Estimates from a network trained on simulations for materials that may not exist

We ran ML-DFT (r2SCAN) on LiO$_{8}$ScSi$_{3}$ (space group #2) and found that its effective mass of a hole (m*$_{h}$) is 7.2 mₑ. When Co2Ag2Pt2O5 (space group P-6m2) is calculated with ML-r2SCAN+rVV10, the estimated energy band gap is 0.00 eV. We ran ML-DFT (r2SCAN) on melt-quenched amorphous 37.6Al$_{2}$O$_{3}$-58.2SiO$_{2}$-4.3B$_{2}$O$_{3}$ (mol%) (remark: a learned potential made the glass) and found that its zero-frequency dielectric constant is 5.86. We ran ML-DFT (r2SCAN) on one osmium and one yttrium atom with their lattice sites swapped in Os$_{2}$Y (space group #63) (charge: 0) and found that its close anti-site pair energy is 3.99 eV. When CaGe$_{4}$Se$_{5}$ (space group #129) is calculated with ML-r2SCAN+rVV10, the bulk modulus B$_{0}$ is 53 GPa. When Cu$_{2}$Se$_{6}$Sr$_{3}$ (space group #139) is calculated with ML-DFT (r2SCAN), the bare plasma frequency ω$_{pl}$ is 3.53 eV. When melt-quenched amorphous 30.3P$_{2}$O$_{5}$-48.5SiO$_{2}$-21.2Al$_{2}$O$_{3}$ (mol%) is calculated with ML-r2SCAN with HSE06's shift (remark: a learned potential made the glass; this method failed a lab check), the estimated Tauc gap energy E$_{T}$ is 7.33 eV. When AuCa$_{3}$Ga$_{2}$ (space group #123) is calculated with ML-DFT (r2SCAN), the ΔE$_{f}$ is -0.58 eV per atom. We ran ML-r2SCAN+U on Ga$_{2}$MnO$_{24}$Sb$_{2}$V$_{6}$ (space group #14) and found that its estimated energy band gap is 1.72 eV. We ran an ML model of a dielectric-dependent hybrid with spin–orbit coupling on PbTiO3/PbHfO3 on CaZr0.75Ti0.25O3(001) (remark: this method failed a lab check) and found that its conduction band offset ΔE$_{c}$ (positive if lower in PbTiO$_{3}$) is 0.53 eV. We ran ML-DFT (r2SCAN) on BePo$_{2}$Zn (space group #19) and found that its estimated energy band gap is 1.32 eV. We ran ML-r2SCAN with HSE06 band edges on a film of ScGe on Si(111), with Se segregation (remark: this method failed a lab check) and found that its Φ$_{Bn}$ is 0.34 eV. When melt-quenched amorphous 40TiO$_{2}$-37HfO$_{2}$-23SiO$_{2}$ (mol%) is calculated with ML-r2SCAN+rVV10 (remark: a learned potential made the glass), the energy of formation from the elements is -3.36 eV per atom. We ran ML-DFT (r2SCAN) on a (0001) slab of Ca$_{3}$Cu$_{7}$Ga$_{2}$ (space group #166) and found that its workfunction is 2.71 eV. When amorphous Ge oxynitride with 41% N is calculated with ML-r2SCAN+rVV10 (remark: a learned potential made the glass), the E is 89 GPa. When a film of IrGa on GaAs(001) is calculated with ML-r2SCAN with HSE06 band edges (remark: this method failed a lab check), the Φ$_{Bn}$ is 0.65 eV. When the Ni(Sr) alloy at 650 K is calculated with ML-DFT (r2SCAN), the Gibbs energy of GB segregation is -2.18 eV. We ran ML-DFT (r2SCAN) on Ba$_{2}$BiInS$_{5}$ (space group #36) and found that its bulk modulus B$_{0}$ is 42.5 GPa. We ran ML-r2SCAN+rVV10 on RbCsBeI4 (space group P21/m) and found that its average electron effective mass is 0.48 mₑ. We ran ML-r2SCAN with HSE06 band edges on a nitrogen-on-oxygen substitution (NO) in AlAs$_{6}$GaO$_{18}$ (space group #173) (remark: further charges may be stable) and found that its transition level ε(0/-1) measured from the VBM is 2.50 eV. When ScGe2N3 (space group Immm) is calculated with ML-DFT (r2SCAN), the r2SCAN plasma frequency is 4.78 eV. When a (112) slab of Nb$_{5}$Te$_{15}$W$_{8}$ (space group #140) is calculated with ML-DFT-PBEsol, the workfunction is 4.67 eV. When Pb(111)/1L-BiOCl is calculated with ML-r2SCAN+rVV10, the ideal work of separation (unrelaxed) is 0.29 J/m2. We ran ML-r2SCAN+rVV10 on Fm-3m CaO(100) on Fm-3m KBr(100) (remark: this method failed a lab check) and found that its work of separation is 0.29 J/m2.